| formula | space group | system | theory | remark | (+/0) CTL above the VBM [eV] |
|---|---|---|---|---|---|
| CdSb2O6 | P-31m | interstitial H | ML-DD-RSH-CAM | further charges may be stable | 4.85 |
| CdZn2S3 | Cc | Rh on Zn's site | ML-r2SCAN with HSE06 band edges | further charges may be stable | 0.92 |
| LiBiSe2 | P3m1 | Bi vacancy | ML-r2SCAN+rVV10 with HSE06 band edges | further charges may be stable | 0.53 |
| stannite-type CuInSe₄Zn₂ | - | gallium dopant on a zinc site | ML-HSE06 | further charges may be stable | 1.44 |
| SrCaS2 | Pmmn | Ca on S's site | ML-HSE06 | further charges may be stable | 3.02 |
| orthorhombic C₁₂H₁₀Br₂CdN₄S₄ | P2₁2₁2 | vacancy on the carbon sublattice | ML-r2SCAN+rVV10 with HSE06 band edges | further charges may be stable | 0.23 |
| rhombohedral Ba₃O₁₂SrW₂Zn₂ | R3m | lanthanum dopant on a barium site | ML-r2SCAN with HSE06 band edges | further charges may be stable | 3.90 |
| Sr2MgMoO6 | I4/m | Ba on Sr's site | ML-HSE06 | further charges may be stable | 0.89 |
| rhombohedral ordered Cd₀.₂Zn₀.₈Se | R3m | gadolinium dopant on a zinc site | ML-HSE06 | further charges may be stable; 4f levels left out | 1.96 |
| orthorhombic Cd₃Ge₂Li₆Se₁₂Ti | Pmn2₁ | vacancy on the selenium sublattice | ML-HSE06 | further charges may be stable | 0.83 |
| cubic Zn₂TiO₄ (zinc orthotitanate) | Fd-3m | vacancy on the oxygen sublattice | ML-HSE06 | further charges may be stable | 3.02 |
| monoclinic Ca₃P₄Si₂ | C2/m | oxygen dopant on a phosphorus site | ML-HSE06 | further charges may be stable | 1.23 |
| monoclinic AgVO₃ (silver metavanadate) | Cm | hydrogen at an interstitial site | ML-r2SCAN with HSE06 band edges | further charges may be stable | 1.65 |
| hexagonal S₃SeTe₂Zn₆ | P6₃/m | fluorine dopant on a sulfur site | ML-HSE06 | further charges may be stable | 1.72 |
| tetragonal barium hafnium oxide Ba₂HfO₄ | I-42d | chlorine dopant on an oxygen site | ML-HSE06 | further charges may be stable | 4.69 |
| RbMgF3 | Pnma | Mg on Rb's site | ML-HSE06 | further charges may be stable | 7.52 |
| monoclinic Ag₂In₂S₃Se | C2 | fluorine dopant on a selenium site | ML-HSE06 | further charges may be stable | 1.36 |
| orthorhombic CdGaNO | Pca2₁ | tantalum dopant on a cadmium site | ML-r2SCAN with HSE06 band edges | further charges may be stable | 1.76 |
| orthorhombic CdGeLi₂Se₄ | Pmn2₁ | magnesium dopant on a lithium site | ML-r2SCAN with HSE06 band edges | further charges may be stable | 2.37 |
| tetragonal copper mercury gallium sulfide CuHg₂GaS₄ | I-4 | gold dopant on a gallium site | ML-r2SCAN with HSE06 band edges | further charges may be stable | 0.32 |
| Sc3GaO6 | R-3 | Mg on Ga's site | ML-DD-RSH-CAM | further charges may be stable | 1.27 |
| tetragonal magnesium aluminum tin antimonide MgAl₂SnSb₄ | I-42m | native tin interstitial | ML-HSE06 | further charges may be stable | 0.83 |
| monoclinic MoO₆SbSc | Pc | zirconium dopant on a scandium site | ML-r2SCAN with HSE06 band edges | further charges may be stable | 1.90 |
| monoclinic Sr₂V₂O₇ (strontium pyrovanadate) | C2/m | terbium dopant on a strontium site | ML-HSE06 | further charges may be stable; 4f levels left out | 3.92 |